Estimated by a model fitted to DFT

Formula	Space group	System	Theory	Result
ZnTe	F-43m	Br(i)(+1), zinc-blende	surrogate r2SCAN	migration barrier 0.65 eV
CdTe	F-43m	interstitial Sn diffusion, zinc-blende, charge +2	ML-estimated r2SCAN	kinetic barrier to long-range diffusion 0.95 eV